Output of a DFT surrogate for real and hypothetical materials (not first-principles results).

ML-r2SCAN with HSE06's shift gives amorphous Ga10Se84Ge6 (remark: a learned potential made the glass; this method failed a lab check) a predicted Tauc gap of 1.42 eV.
ML-r2SCAN predicts that Al3 Er2 Ge4 (Cmce, #64) (remark: 4f levels left out) has a predicted band gap of 0.00 eV.
ML-r2SCAN+rVV10 gives the Y(0001)/wurtzite-structured ZnO(10−10) interface (remark: this method failed a lab check) a work of separation of 2.85 J/m².
ML-r2SCAN+rVV10 with HSE06 band edges gives the ML SnO/Co(0001) interface (remark: this method failed a lab check) an electron barrier of 1.58 eV.
ML-r2SCAN+U gives Co1 Lu2 O14 S2 Se2 (P-1, #2) a mean electron mass of 24.7 m_e.
ML-r2SCAN gives Pd2 Rh1 Sc4 (R-3m, #166) an energy of formation of -0.82 eV/atom.
an ML model of a learned potential gives a-(La2O3)0.274(TiO2)0.42(SiO2)0.306 a density of 4.87 g/cm³.
ML-r2SCAN+rVV10 gives TlCuScCl6 (C2) a mean electron mass of 14.8 m_e.
ML-r2SCAN+U predicts that Cu2 Mn3 O24 P6 Sn1 (P1, #1) has an energy of formation of -2.13 eV/atom.
ML-HSE06 predicts that Co(H2PO4)2·2H2O (P21/c) has an electronic permittivity of 2.43.
ML-r2SCAN+rVV10 predicts that a-(SiO2)0.538(WO3)0.323(P2O5)0.075(TiO2)0.065 (remark: a learned potential made the glass) has a Young's modulus of 47.0 GPa.
ML-r2SCAN+U+rVV10 gives C12H14FeN4O14 (P-1, #2) a mean electron mass of 4.3 m_e.